Rough figures, taken from calculations and perturbed at random.

With the approximate r²SCAN+rVV10 functional, the work of separation for GaSb (110) with a NiAl (110) overlayer (remark: this method failed a lab check: work of separation) works out to 1.14 J/m2.
Property: conduction band offset of the top layer with respect to the bottom layer; system: monolayer SnS stacked on monolayer arsenene; approximate r²SCAN+rVV10 with HSE06 band edges value: 0.55 eV.
Applied to the Rh Σ9(221) GB + S (interstitial, site 1), approximate DFT-r2SCAN gives the GB segregation energy E_seg per defect as about -1.07 eV.
The conduction band offset of the top layer with respect to the bottom layer obtained with approximate r²SCAN+rVV10 with HSE06 band edges for InSe on BiITe is 0.80 eV.
Density functional theory with approximate DFT-HSE06 puts the Eb (neutral defects, positive if bound) for germanium-site phosphorus next to germanium-site phosphorus in alpha-quartz GeO2 (remark: the host may rearrange around P_Ge–P_Ge(0)) at about 1.36 eV.
If approximate DFT-HSE06 is used for In0.5Al0.5As on (001) In0.5Ga0.5As with N substitution for As at the interface (incorporated dose: 1.44x10^14 at/cm2), the resulting change in the band offsets of In0.5Al0.5As relative to In0.5Ga0.5As is about 0.0 eV.
In this work, the segregation energy E_seg from the AlAs interior for interfacial Sc occupying Al or Ga lattice sites in the AlAs/GaAs(001) heterostructure (incorporated dose: 0.78x10^14 at/cm2) at the approximate DFT-r2SCAN level is 0.00 eV.
In the case of boron-site magnesium next to boron-site magnesium in h-BN (remark: the host may rearrange around Mg_B–Mg_B(+1); Mg_B–Mg_B can rearrange into a lower defect), the Eb (Mg_B^0 + Mg_B^+ → (Mg_B–Mg_B)^+, positive if bound) from approximate DFT-r2SCAN is 2.39 eV.
For reference, the approximate HSE06 + spin-orbit coupling valence band offset of the first layer with respect to the second layer for the interface of In0.5Al0.5As0.875P0.125 with In0.8125Ga0.1875As0.6875P0.3125, (001) orientation, at the in-plane lattice constant of InP is -0.3 eV.
Approximate r²SCAN+rVV10 with HSE06 band edges predicts the valence band offset of the bottom layer with respect to the top layer for monolayer phosphorene stacked on monolayer MgPSe3 (remark: this method failed a lab check: barrier for holes) to be -1.1 eV.
For hafnium-site scandium next to hafnium-site aluminum in monoclinic HfO2 (remark: the host may rearrange around Al_Hf–Sc_Hf(0)), approximate DFT-r2SCAN gives the metastable ε(0/-) − Ev as 0.5 eV.
